# Learned estimates of DFT results for possibly hypothetical materials

ML-DFT (r2SCAN) predicts that monoclinic La3Zn3Co7Au5 intermetallic [C2/m] has an elastic tensor component C44 of 35.8 GPa. ML-DFT (r2SCAN) predicts that orthorhombic Ca3Pd2In9 intermetallic [Immm] has an elastic tensor component C44 of 32.0 GPa. ML-DFT (r2SCAN) gives cubic La3InMg intermetallic [Pm-3m] an elastic tensor component C44 of 28.2 GPa. ML-r2SCAN+rVV10 and r2SCAN predicts that tetragonal Ag2MgSnSe4 (silver magnesium tin selenide) [P-42m] has an elastic tensor component C44 of 13.9 GPa. ML-DFT (r2SCAN) gives tetragonal Y2YbS4 (yttrium ytterbium sulfide) [I4/mmm] an elastic tensor component C44 of 23.5 GPa. ML-DFT (r2SCAN) predicts that orthorhombic Zr4Al3GaAu4 intermetallic [Cccm] has an elastic tensor component C44 of 66.2 GPa. ML-DFT (r2SCAN) gives cubic Y2AuGa intermetallic [Fm-3m] an elastic tensor component C44 of 35.0 GPa. ML-DFT (r2SCAN) predicts that orthorhombic Sc2ZrP (scandium zirconium phosphide) [Cmcm] has an elastic tensor component C44 of 60.8 GPa. ML-DFT (r2SCAN) gives monoclinic Ca2HfSc2In4Fe9 [Cm] an elastic tensor component C44 of 45.7 GPa. ML-r2SCAN+U predicts that trigonal Ni2MoO6 (nickel molybdenum oxide) [P-3] has an elastic tensor component C44 of 44.3 GPa. ML-DFT (r2SCAN) predicts that rhombohedral Cr2IrC (chromium iridium carbide) [R3m] has an elastic tensor component C44 of 137.6 GPa. ML-DFT (r2SCAN) gives tetragonal Sm4Sc5Cu2Ag5 intermetallic [P4/mmm] an elastic tensor component C44 of 28.7 GPa. ML-DFT (r2SCAN) predicts that rhombohedral La2Zn2Ga15Ag9 intermetallic [R3m] has an elastic tensor component C44 of 26.2 GPa. ML-DFT (r2SCAN) gives trigonal SrAg2O2 (strontium silver oxide) [P3_121] an elastic tensor component C44 of 21.3 GPa. ML-DFT (r2SCAN) predicts that triclinic Sr3LaB2Au3O9 [P-1] has an elastic tensor component C44 of 20.9 GPa. ML-DFT (r2SCAN) predicts that tetragonal Ca8Al3Si16Ge9Ru4 [P-4m2] has an elastic tensor component C44 of 49.1 GPa.